* IrRb$_2$Cl$_6$ (Fm$\bar{3}$m, #225): ML-r2SCAN+rVV10 phonon free energy F$_{ph}$(50 K) 26.7 meV per atom
* Hg2Sc2O5 (Pna21): ML-r²SCAN phonon free energy F$_{ph}$(50 K) 55.0 meV per atom
* HgK$_2$O$_2$ (I4/mmm, #139): ML-r²SCAN phonon free energy F$_{ph}$(50 K) 37.2 meV per atom
* Er$_2$Mn$_4$Ge$_{14}$Ru$_{11}$ (C2/m, #12): ML-r²SCAN phonon free energy F$_{ph}$(50 K) 32.5 meV per atom